Estimates from a network trained on simulations for known or invented materials.

Sn₃P₄ (#227), V_P defect by ML-DD-RSH-CAM (remark: further charges may be stable) → transition level above valence band (+1/0) 0.72 eV